Surrogate-model predictions

ML-estimated HSE06 gives Hf substituting for Ga neighboring Li substituting for Ga in wurtzite GaN in P6_3mc (remark: shallow levels aren't counted) a transition level above valence band (0/-1) of 0.73 eV.
ML-predicted HSE06 predicts that Mo substituting for Al neighboring S substituting for O in corundum (Al2O3) (remark: shallow levels aren't counted) has a transition level above valence band (+5/+3) of 0.47 eV.
estimated HSE06 gives Al substituting for Hf neighboring Ni substituting for Hf in m-HfO2 a binding energy (positive if they attract) (Al_Hf(-1) + Ni_Hf(-3) → Al_Hf–Ni_Hf(-4)) of -0.17 eV.
surrogate HSE06 gives Au substituting for Ge neighboring In substituting for Si in zinc-blende Si0.5Ge0.5 (ordered arrangement of the alloy atoms) (remark: shallow levels aren't counted) a transition level above valence band (-1/-2) of 0.76 eV.
surrogate HSE06 gives B_{i} migration in rutile GeO2 in P4_2/mnm (1+ charge state) a migration barrier of 1.54 eV.
ML-predicted HSE06 predicts that Si substituting for Sc neighboring an interstitial Ni atom in bixbyite Sc2O3 has a binding energy (positive if they attract) (Si_Sc(+1) + Ni_i(+1) → Si_Sc–Ni_i(+2)) of 0.46 eV.
ML-predicted HSE06 gives K substituting for Mg neighboring Sn substituting for Mg in MgO in Fm-3m a binding energy (positive if they attract) (K_Mg(-1) + Sn_Mg(0) → K_Mg–Sn_Mg(-1)) of 0.16 eV.
surrogate HSE06 predicts that La on Ca's site next to Sn on Ca's site in CaF2 in Fm-3m (remark: shallow levels aren't counted) has a transition level above valence band (-2/-3) of 9.37 eV.